ML estimates for materials that may not exist (not simulated directly)

Ta/InGaP2(110) Schottky contact by ML-r2SCAN meta-GGA -> interface energy E_int -0.35 J m-2